Neural-network predictions for real and hypothetical materials:

Task: estimate the ML-DFT (LDA) result for Ti$_2$NbC$_2$ [C2/c].
Answer: V/N 12 Å³/atom

Q: What does ML-DFT (r2SCAN) give for Sr$_4$Mg$_3$Tl$_2$ [P$\bar{3}$m1]?
A: The L* value is 82.

Task: estimate the ML-r2SCAN+rVV10 result for Cs$_2$NpS$_4$ [I4/mmm].
Answer: separation of the two highest valence bands in the VBM spin channel 0.04 eV

Q: What does ML-r2SCAN+rVV10 give for AlH$_{22}$C$_{19}$SCl$_3$O$_7$ [R3]?
A: The estimated E$_g$ (direct) is 4.1 eV.